Machine-learning estimates, not calculations

When Cmcm SnSe(010) on F-43m SiC(110) is calculated with estimated r2SCAN+rVV10, the work of separation is 1.4 J/m².
We ran estimated r2SCAN+rVV10 on Pmmn Cu3Sn(021) on P63/mmc Ru(10-10) and found that its work of separation is 4.2 J/m².
We ran estimated r2SCAN+rVV10 on FePt (100) [P4/mmm] on LaAlO$_3$ (11$\bar{2}$0) [R$\bar{3}$c] (remark: this method failed a lab check: work of separation) and found that its work of separation is 1.8 J/m².
We ran estimated r2SCAN+rVV10 on K$_2$SiF$_6$ (110) [Fm$\bar{3}$m] on SrTa$_2$O$_6$ (100) [Pnma] and found that its work of separation is 0.7 J/m².